## amorphous Hf58Si25Ca9Sr8 oxide
ML-r2SCAN+rVV10 results
remark: a learned potential made the glass
E_form: -3.5 eV/atom

## C0.34In0.25N0.22H0.19 glass (mass density 2.638 g cm⁻³)
ML-r2SCAN+rVV10 results
remark: a learned potential made the glass
E_form: 0.1 eV/atom

## non-crystalline Mo0.68Zr0.23Ta0.09
ML-DFT-r2SCAN results
remark: a learned potential made the glass
E_form: 0.2 eV/atom

## non-crystalline Fe0.7W0.16B0.14
ML-DFT-r2SCAN results
remark: a learned potential made the glass
E_form: 0.2 eV/atom

## yttrium lanthanum oxynitride glass (Y0.93La0.07O0.488N0.674)
ML-r2SCAN+rVV10 results
remark: a learned potential made the glass
E_form: -2.4 eV/atom

## amorphous La56Zr44 oxide
ML-r2SCAN+rVV10 results
remark: a learned potential made the glass
E_form: -3.7 eV/atom

## non-crystalline Fe0.33Co0.29B0.26Ta0.12
ML-DFT-r2SCAN results
remark: a learned potential made the glass
E_form: 0.0 eV/atom

## indium tin gallium oxide glass (Sn/(In+Sn+Ga) = 0.37, Ga/(In+Sn+Ga) = 0.19)
ML-r2SCAN+rVV10 results
remark: a learned potential made the glass
E_form: -1.8 eV/atom

## amorphous Ti33Ge32B22P13
ML-DFT-r2SCAN results
remark: a learned potential made the glass
E_form: -0.3 eV/atom

## silicon boron magnesium lanthanum oxynitride glass (Si0.41B0.29Mg0.17La0.13O1.219N0.268)
ML-r2SCAN+rVV10 results
remark: a learned potential made the glass
E_form: -2.6 eV/atom

## H0.46N0.35Fe0.13Sc0.06 glass (mass density 2.261 g cm⁻³)
ML-r2SCAN+rVV10 results
remark: a learned potential made the glass
E_form: -0.4 eV/atom

## Al0.67Hf0.22Y0.11Ox glass
ML-r2SCAN+rVV10 results
remark: a learned potential made the glass
E_form: -3.4 eV/atom

## Se0.56S0.24As0.2 glass
ML-r2SCAN+rVV10 results
remark: a learned potential made the glass
E_form: 0.0 eV/atom

## amorphous Mo78Ir11P11
ML-DFT-r2SCAN results
remark: a learned potential made the glass
E_form: 0.1 eV/atom

## silicon calcium aluminum oxynitride glass (Si0.6Ca0.22Al0.18O0.535N0.77)
ML-r2SCAN+rVV10 results
remark: a learned potential made the glass
E_form: -2.0 eV/atom

## amorphous Al77Ti11Ta8Zr4 oxide
ML-r2SCAN+rVV10 results
remark: a learned potential made the glass
E_form: -3.2 eV/atom

## non-crystalline Zr0.68Ti0.27Si0.05
ML-DFT-r2SCAN results
remark: a learned potential made the glass
E_form: 0.0 eV/atom

## B0.51Si0.28Sr0.21Ox glass
ML-r2SCAN+rVV10 results
remark: a learned potential made the glass
E_form: -2.9 eV/atom

## Sn0.63W0.37Ox glass
ML-r2SCAN+rVV10 results
remark: a learned potential made the glass
E_form: -1.9 eV/atom

## amorphous Al53Hf34Mo13 oxide
ML-r2SCAN+rVV10 results
remark: a learned potential made the glass
E_form: -3.3 eV/atom

## amorphous Hf72Sr28 oxynitride with 31% N
ML-r2SCAN+rVV10 results
remark: a learned potential made the glass
E_form: -3.0 eV/atom

## amorphous Fe44Nb37Ta13Si6
ML-DFT-r2SCAN results
remark: a learned potential made the glass
E_form: 0.1 eV/atom

## non-crystalline tantalum-boron (70 at.% Ta and 30 at.% B)
ML-DFT-r2SCAN results
remark: a learned potential made the glass
E_form: -0.2 eV/atom

## Sb0.41Te0.32Sn0.27 glass
ML-r2SCAN+rVV10 results
remark: a learned potential made the glass
E_form: 0.0 eV/atom

## amorphous Fe45W28Zr27 oxide
ML-r2SCAN+rVV10 results
remark: a learned potential made the glass
E_form: -2.6 eV/atom

## In0.46Ga0.28Sn0.14Al0.12Ox glass
ML-r2SCAN+rVV10 results
remark: a learned potential made the glass
E_form: -2.0 eV/atom

## Zr0.55Ga0.45Ox glass
ML-r2SCAN+rVV10 results
remark: a learned potential made the glass
E_form: -3.0 eV/atom

## As0.49Se0.38Ga0.13 glass
ML-r2SCAN+rVV10 results
remark: a learned potential made the glass
E_form: -0.1 eV/atom

## amorphous Co84Sc7Zr9
ML-DFT-r2SCAN results
remark: a learned potential made the glass
E_form: 0.0 eV/atom

## amorphous Si79Ca21 oxynitride with 52% N
ML-r2SCAN+rVV10 results
remark: a learned potential made the glass
E_form: -2.0 eV/atom

## amorphous In44Hf28Ti20Sr8 oxide
ML-r2SCAN+rVV10 results
remark: a learned potential made the glass
E_form: -2.8 eV/atom

## amorphous Ge9S58Te33
ML-r2SCAN+rVV10 results
remark: a learned potential made the glass
E_form: 0.0 eV/atom